Estimates from a network trained on simulations (not calculations)

Task: estimate the ML-r2SCAN+rVV10 with HSE06 band edges result for rhombohedral Y₆WO₁₂(11-20) contacted by hexagonal V₂AlC(0001) (remark: this method failed a lab check).
Answer: p-type Schottky barrier 3.85 eV

Q: What does ML-DFT-r2SCAN give for Ta₃RhGa₂C in Fd-3m?
A: The ε″ (interband, 3 eV) is 15.3.